Estimates, from a fitted model

Columns: ML-estimated band-gap energy [eV]; ML-estimated ΔH_f [eV/atom]; ML-estimated elastic modulus [GPa]; ML-estimated thermal conductivity κ [W/(m K)]; ML-estimated static dielectric constant
Lu2Mn0.96Sm0.04S4: 2.5, -1.92, 72, 2.9, 12
Pr0.08Ce0.92Tl2P2S7: 2.3, -0.90, 36.3, 0.67, 13
MgPt3O6: 1.2, -1.09, 199, 10, 13
Cd3.75Hg3.75P4Cl6: 2.2, -0.68, 42.5, 0.8, 14
Cs2PdSe7.52S0.48: 1.5, -0.55, 18.7, 0.66, 9
Li0.1Na0.9AsSe2: 1.7, -0.61, 27.9, 0.8, 17
Cs2TiRb2S4: 3.1, -1.54, 19.4, 0.64, 7.4
K2Pb2S3: 1.8, -0.88, 27.7, 0.9, 23